Estimates, from a fitted model

Columns: ML-estimated smallest direct gap [eV]; ML-estimated melting temperature T_m [K]; ML-estimated band gap E_g [electron volts]; ML-estimated high-frequency dielectric constant
F-43m B1.02In1.96Ga0.74Al0.28P4 = 1.97, 1283, 1.82, 9.5
NiW2BiO8 = 2.99, 1457, 2.76, 5.4
Hg3BeTe4 = 0.54, 961, 0.53, 11.1
Ca2HfWO6 = 1.65, 2311, 1.27, 4.50
LiCa2MnSb2P = 0.73, 1304, 0.51, 10.9
NbCs7Se6 = 2.62, 1012, 2.49, 3.73
NaYSe2 (R-3m, #166) = 3.78, 1695, 3.23, 5.3
K4YbHgSbP2 = 0.96, 1035, 0.83, 7.3
CsSe = 2.27, 890, 2.04, 3.67
K2AgInBr3.4I2.6 = 2.43, 673, 2.43, 3.76
FeHI = 2.08, 761, 2.50, 4.99
BaTiN2 = 1.85, 1951, 1.64, 7.0
Be2EuP2 = 1.61, 1908, 0.97, 9.6
SnPIr = 0.96, 1540, 0.70, 17.6
SrHoTlSe3 = 2.43, 1528, 2.03, 6.7
Bi2Cl7K (Fd-3m, #227) = 4.13, 660, 3.31, 3.95
Rb10Mn3Si2S12 = 3.18, 1070, 2.90, 3.62
Ca2.9Ba0.1N2 = 2.51, 1640, 1.78, 5.4
Ba9Li6Sb5P3 = 1.14, 1393, 1.08, 8.7
Tl2O0.95Se0.05 = 1.06, 809, 1.18, 11.7